Estimates, from a fitted model

ML-estimated bandgap [electron volts]
Cu2TeS3 1.32
Sr₆Se₅Cl₂ 3.78
ZrClP 1.40
As0.36P0.64 0.25
SrIn₁.₇Ga₀.₃Ge₄Ir₄ 0.28
Al₂S₄Fe 1.93
InHg₄P₃.₁Br₂.₉ 1.86
Al0.16Ga0.84N 3.72
Zn₀.₇₈Hg₀.₂₂Se 1.52
NaBiSO 1.46
BaK2S2 3.55
PtI 1.10
As₀.₂₉P₀.₇₁ 0.19
CdSn₀.₉₂Si₀.₀₈As₂ 0.32
MgGeP2 2.08
SrMnSeF [P4/nmm, #129] 2.10